# Output of a DFT surrogate for possibly hypothetical materials

When CaFe$_{14}$MoO$_{19}$ (Fdd2) is calculated with ML-HSE, the electronic permittivity is 5.23.
We ran ML-r²SCAN on BaCuO$_5$Ru (P$\bar{1}$) (remark: without LO-TO splitting) and found that its top optical phonon is 737 cm-1.